Rough figures, taken from calculations and perturbed at random

Compound & Symmetry & System & Theory & Remark & Result \\
\hline
alumina (Al2O3) & C2/m & Hf interstitial migration, θ-phase, +4 charge state & approximate hybrid DFT (HSE06) & The lowest form distorts the whole of the smaller supercell, so paths through it had only the larger one's lighter search; In r2SCAN a form with the displaced host atom further from the guest, or the host further rearranged, lies up to 0.3 eV below the lowest compact form & migration barrier (along [0 1 0]) 2.25 eV \\
zirconium silicate (ZrSiO4) & I4_1/amd & Fe interstitial migration, zircon-type, neutral, unpaired electrons: 2 & approximate DFT (r2SCAN) & - & migration barrier (along [0 0 1]) 0.36 eV \\
molybdenum (Mo) & - & N interstitial migration & approximate DFT (r2SCAN) & - & migration barrier (in all three dimensions) 0.67 eV \\
silicon carbide (SiC) & P6_3mc & S–vacancy pair moving on the Si sublattice, 4H, -2 charge state & approximate hybrid DFT (HSE06) & - & migration barrier (within the (0 0 1) plane) 4.43 eV \\
zinc oxide (ZnO) & - & Ru interstitial migration, +3 charge state, unpaired electrons: 1 & approximate hybrid DFT (HSE06) & The search reached its limit of time before it had tried every likely hop, so a lower path is likelier than usual & migration barrier (in all three dimensions) 1.7 eV \\
Y2O3 & Ia-3 & Zr migration by the vacancy mechanism, bixbyite, on Y's site, paired with a vacancy of Y, charge -2 & approximate DFT (r2SCAN) & - & migration barrier (in all three dimensions) 3.4 eV \\
silica (SiO2) & P3_221 & N–vacancy pair moving on the O sublattice, α-quartz, -1 charge state & approximate DFT (r2SCAN) & At the highest saddle the closed shell isn't the lowest electronic state & migration barrier (along [0 0 1]) 4.67 eV \\
YOF & R-3m & Ta migration by the interstitial mechanism, rhombohedral, charge +2, unpaired electrons: 1 & approximate hybrid DFT (HSE06) & In r2SCAN the search met a form with two or more host atoms on other elements' sites, 2.2 eV under the path's top & migration barrier (within the (0 0 1) plane) 3.87 eV \\